These calculated values have been blurred a little, so none is exact.

Approximate HSE06 (VASP, unrelaxed) segregation energy ΔE_seg vs. bulk for In substituting for Si in the film (site 1, 3 Ti and 3 Si neighbors) of the amorphous Ti0.50Si0.50/Si contact (wide sample 5): -1.06 eV.
The short answer is that the approximate r²SCAN (VASP, relaxed) segregation energy ΔE_seg vs. bulk for the selenium dopant occupying germanium site 2, surrounded by 5 Ti, 2 Ge and 1 Si, in the film of an a-Ti0.50(Si,Ge)0.50-on-Si0.5Ge0.5 contact (sample 2) is about -2.2 eV.
Estimated segregation energy ΔE_seg vs. bulk for the Se_Si defect coordinated to 1 Ti and 4 Si at site 1 in plane 2 of Si/a-Ti0.50Si0.50 junction sample 3 (approximate r²SCAN (Ansatz, unrelaxed)): -0.72 eV.
According to approximate r²SCAN (VASP, unrelaxed, k points: 2, spin: False), the segregation energy ΔE_seg vs. bulk for the C_Si defect coordinated to 3 Co and 2 Si at site 3 in plane 1 of Si/a-Co0.50Si0.50 junction sample 4 equals about 0.5 eV.
The segregation energy ΔE_seg vs. bulk that approximate HSE06 + spin-orbit coupling assigns to As for Si in the film (site 9, with 6 Ti and 3 Si as neighbours) at a contact of amorphous Ti0.50Si0.50 on Si, sample 1 is about -0.91 eV.
The approximate r²SCAN (VASP, relaxed, k points: 3) prediction for the segregation energy ΔE_seg vs. bulk of S substituting for Si in plane 1 (site 3, 2 Ti, 2 Ge and 1 Si neighbors) of the amorphous Ti0.50(Si,Ge)0.50/Si0.5Ge0.5 interface (wide sample 3) is about -2.46 eV.
Using approximate r²SCAN (VASP, relaxed), we find that the segregation energy ΔE_seg vs. bulk for In for Si in plane 4 (site 2, with 4 Si as neighbours) at a contact of amorphous Ti0.50Si0.50 on Si, sample 3 is about -1.1 eV.
Applied to substitutional Sb on Si site 4 (5 Ti, 1 Ge and 1 Si neighbors) in the amorphous Ti0.50(Si,Ge)0.50 contact layer on Si0.5Ge0.5 (sample 3), approximate HSE06 + spin-orbit coupling gives the segregation energy ΔE_seg vs. bulk as -0.87 eV.
Entry for sample 2 of the contact of amorphous Ti0.33Si0.67 on silicon with Si replaced by In at plane 3, site 4 (4 Si neighbours): approximate r²SCAN (VASP, relaxed, k points: 4, spin orbit: False) segregation energy ΔE_seg vs. bulk = about -1.09 eV.
We consider B substituting for Si in the film (site 1, 3 Ti and 3 Si neighbors) of the amorphous Ti0.50Si0.50/Si contact (wide sample 6), for which the approximate HSE06 + spin-orbit coupling segregation energy ΔE_seg vs. bulk is about 0.41 eV.
Result for In_Ge at the a-Ti0.33(Si,Ge)0.67/Si0.5Ge0.5 interface (layer 3, site 4, neighbors: 1 Ti + 1 Ge + 3 Si, sample 4), approximate r²SCAN (Ansatz, unrelaxed, spin orbit: False) level, segregation energy ΔE_seg vs. bulk: -0.83 eV.
